AuPd₃Mg₄ (R-3m, no. 166) was studied in ML-DFT (r2SCAN), where its K_0 equals 102 GPa.

Within ML-DFT (r2SCAN), CsSr2As (R-3m) is found to have a K_0 of 10.4 GPa.

AlSc₃ (P6₃/mmc, no. 194) was studied in ML-DFT (r2SCAN), where its K_0 equals 68 GPa.

Ni₂Tb₂Li (P4/mbm, no. 127) was studied in ML-DFT (r2SCAN), where its K_0 equals 66 GPa.

Within ML-r2SCAN+rVV10, BiCaO₂I (Cmcm, no. 63) is found to have a K_0 of 47.4 GPa.

Within ML-DFT (r2SCAN), Ir₃TcTm₄Sr₈O₂₄ (Cmm2, no. 35) is found to have a K_0 of 151 GPa.

Ca24Mg7CdO32 (Fmmm) was studied in ML-DFT (r2SCAN), where its K_0 equals 123 GPa.

Y4Al2S (C2/m) was studied in ML-r2SCAN+rVV10, where its K_0 equals 65 GPa.

Within ML-r2SCAN+rVV10, TlCuSiSe₄ (I-4, no. 82) is found to have a K_0 of 39.1 GPa.

Mg₃BeTe₄ (P-4m2, no. 115) was studied in ML-r2SCAN+rVV10, where its K_0 equals 43.4 GPa.

PbSrRaC₅ (Cm, no. 8) was studied in ML-r2SCAN+rVV10, where its K_0 equals 51.5 GPa.

Within ML-r2SCAN+U, Ba₃Ge₂TeO₉ (P-3m1, no. 164) is found to have a K_0 of 146 GPa.

Within ML-DFT (r2SCAN), Re₂FeC₃ (P4/mmm, no. 123) is found to have a K_0 of 342 GPa.

Within ML-DFT (r2SCAN), FeRb₃Sb₂ (Cmce, no. 64) is found to have a K_0 of 16.0 GPa.

Within ML-r2SCAN+rVV10, BaLa5Mo2O12Cl5 (P-1) is found to have a K_0 of 81 GPa.

Within ML-DFT (r2SCAN), IrV₃Zr₂ (P6₃/mmc, no. 194) is found to have a K_0 of 177 GPa.

Within ML-r2SCAN+rVV10, Bi₂Rh₂Y (Cmcm, no. 63) is found to have a K_0 of 86 GPa.

Within ML-DFT (r2SCAN), Pt₂Sn₂CoY₃La (C2/m, no. 12) is found to have a K_0 of 87 GPa.

Within ML-DFT (r2SCAN), Zn₅CoSc₆ (Immm, no. 71) is found to have a K_0 of 84 GPa.

Within ML-r2SCAN+rVV10, La2FeTe4 (P-1) is found to have a K_0 of 41.6 GPa.

NiFeHfYGe₄ (Pm, no. 6) was studied in ML-DFT (r2SCAN), where its K_0 equals 112 GPa.

Within ML-r2SCAN+rVV10, Zn₂CdCaSe₄ (I-42m, no. 121) is found to have a K_0 of 53 GPa.

AlOBr (Pmmn, no. 59) was studied in ML-r2SCAN+D4, where its K_0 equals 41.9 GPa.

Al₄Ca₂Ge₃Sb (P-4m2, no. 115) was studied in ML-DFT (r2SCAN), where its K_0 equals 60 GPa.

Within ML-r2SCAN+rVV10, NaZnAs2 (Pmmn) is found to have a K_0 of 39.8 GPa.

NaZnHV2O7 (P-1) was studied in ML-DFT (r2SCAN), where its K_0 equals 65 GPa.

Within ML-DFT (r2SCAN), KAg3SiO4 (P-1) is found to have a K_0 of 60 GPa.

Ta₄SrO₆ (P4/mmm, no. 123) was studied in ML-DFT (r2SCAN), where its K_0 equals 225 GPa.

Within ML-DFT (PBEsol), YbNi2AlSi2 (Cmmm) is found to have a K_0 of 131 GPa.

GaP₆N₁₁ (Cm, no. 8) was studied in ML-r2SCAN+rVV10, where its K_0 equals 176 GPa.

CoPt9Cu2 (P4/mmm) was studied in ML-DFT (r2SCAN), where its K_0 equals 248 GPa.

ZnLa₃B₂ (P1, no. 1) was studied in ML-DFT (r2SCAN), where its K_0 equals 42.9 GPa.